Surrogate-model predictions for possibly hypothetical materials:

[ML-r2SCAN] interface between Zr₅Si₃ and boron arsenide (001): areal energy density of the interface = 0.6 J m-2